Estimated by a model fitted to DFT

1. monoclinic ZrO2, sulfur on the oxygen site next to a hydrogen atom at an interstitial site: surrogate HSE06 (remark: shallow levels aren't counted) +1/-1 level, VBM-referenced 4.01 eV
2. 4H-SiC, nearest-neighbour pair of the Au_Si substitutional defect and N substituting for Si: ML-predicted HSE06 reaction energy gain for Au_Si(0) + N_Si(+1) → Au_Si–N_Si(+1) 0.81 eV
3. hexagonal GaN, nearest-neighbour pair of Li on the Ga sublattice and a single Ag atom replacing Ga: surrogate HSE06 stabilization energy of the pair in Ag_Ga(-2) + Li_Ga(-2) → Ag_Ga–Li_Ga(-4) -1.78 eV
4. monoclinic HfO2, complex of the Se-on-O substitution and one H atom in an interstitial position at nearest-neighbour separation: ML-estimated HSE06 binding energy (positive if they attract) (between neutral defects) 0.43 eV
5. beta-Ga2O3 in C2/m, nearest-neighbor pair of substitutional molybdenum on the gallium sublattice and a silver atom occupying a gallium site: surrogate HSE06 (remark: shallow levels aren't counted) ε(0/-1) above the valence band maximum 2.83 eV
6. α-Al2O3, one As atom in place of a host O atom with Be occupying one Al site as its nearest neighbour: ML-predicted HSE06 energy released by the reaction As_O(0) + Be_Al(-1) → As_O–Be_Al(-1) 0.69 eV
7. 2H-AlN, Mn on the Al sublattice in the first coordination shell of the O interstitial: ML-HSE06 (remark: shallow levels aren't counted) thermodynamic charge transition level (+1/0) from the valence band 1.12 eV